Rough figures, taken from calculations and perturbed at random.

The approximate PBE0 number for the transition level above valence band (+1/0) of Al-site Ca next to Cu in an interstitial position in alpha-Al<sub>2</sub>O<sub>3</sub> (R-3c, No. 167) is 3.43 eV.
Approximate DFT-HSE06 transition level above valence band (+1/0) for Zn-site Ga next to a Zn vacancy in wurtzite OZn (P6<sub>3</sub>mc, No. 186): about 0.18 eV.
The approximate DFT-HSE06 result for the transition level above valence band (+4/+3) of Si-site Sc next to a Si-on-C antisite defect in 4H-CSi (remark: Sc_Si–Si_C(+4) may not be converged) is 0.04 eV.
If approximate DFT-HSE06 is used for Hf-site W next to Hf-site Zr in monoclinic HfO<sub>2</sub>, the resulting transition level above valence band (+1/0) is 3.44 eV.
